Surrogate-model predictions

We ran estimated r2SCAN+rVV10 on lanthanum(111) bonded to dinickel silicide (101) (Co2Si type) (remark: this method has passed no lab check, and failed one on pairs that react) and found that its ideal work of separation (W_sep) is 3.2 J m-2.
When orthorhombic titanium monoboride (001)/hexagonal aluminum diboride (101̄2) is calculated with estimated r2SCAN+rVV10, the separation work is 5.4 J m-2.
When cubic cobalt(100)/tetragonal diiron boride (001) is calculated with estimated r2SCAN+rVV10, the separation work is 5.8 J m-2.
We ran estimated r2SCAN+rVV10 on Cu₃Au(111) bonded to MoSi-ended trimolybdenum silicide (001) (A15 type) (remark: this method has passed no lab check, and failed one on pairs that react) and found that its ideal work of separation (W_sep) is 3.5 J m-2.
We ran estimated r2SCAN+rVV10 on tetragonal tantalum arsenide (001)/rhombohedral RbLaO₂(101̄4) (remark: this method failed a lab check: work of separation) and found that its separation work is 1.3 J m-2.
When orthorhombic dicobalt silicide (001)/cubic TaIr₃(111) is calculated with estimated r2SCAN+rVV10, the separation work is 4.6 J m-2.
When Ca(001) on LaAlO3(11−20) (rhombohedral perovskite structure) is calculated with estimated r2SCAN+rVV10 (remark: this method failed a lab check: a work of adhesion's change between two substrates), the ideal work of separation (W_sep) is 1.1 J m-2.
When P4/mmm NbRu(110) on I4/mcm Ta2Ni(110) is calculated with estimated r2SCAN+rVV10, the separation work is 5.4 J m-2.
When tetragonal Gd₂BiO₂(001)/tetragonal Cr₅B₃(101) is calculated with estimated r2SCAN+rVV10, the separation work is 3.4 J m-2.
When cubic Cu₃Au(111)/hexagonal beryllium oxide (0001)B is calculated with estimated r2SCAN+rVV10 (remark: this method failed a lab check: work of separation), the separation work is 1.2 J m-2.
We ran estimated r2SCAN+rVV10 on rhodium(001) bonded to iridium oxide (101) (rutile type) (remark: this method has passed no lab check, and failed one on pairs that react) and found that its ideal work of separation (W_sep) is 3.4 J m-2.
When P63/mmc NbSe2(0001) on P63/m Si3N4(10-10) is calculated with estimated r2SCAN+rVV10 (remark: this method failed a lab check: work of separation), the separation work is 0.8 J m-2.
We ran estimated r2SCAN+rVV10 on tetragonal zinc tin arsenide (110)/cubic lithium iodide (110) and found that its separation work is 0.6 J m-2.
We ran estimated r2SCAN+rVV10 on hexagonal Pt₂Si₃(101̄0)/monoclinic Ba₂Bi₂O₅(100) (remark: this method failed a lab check: work of separation) and found that its separation work is 1.3 J m-2.
When tetragonal MnPd(101)/rhombohedral KYS₂(0001) is calculated with estimated r2SCAN+rVV10 (remark: this method failed a lab check: work of separation), the separation work is 0.4 J m-2.
When cubic scandium trialuminide (110)/cubic MgAu(111) is calculated with estimated r2SCAN+rVV10, the separation work is 2.5 J m-2.